Estimated by a model fitted to DFT

When Hf on Zn's site next to Sn on Zn's site in wurtzite ZnO (P63mc) is calculated with estimated hybrid DFT (HSE06) (remark: shallow levels aren't counted), the transition level above valence band (+3/+2) is 1.59 eV.

We ran ML-hybrid DFT (HSE06) on V_In–P_In in c-In2O3 (remark: shallow levels aren't counted) and found that its transition level above valence band (+1/-1) is 1.61 eV.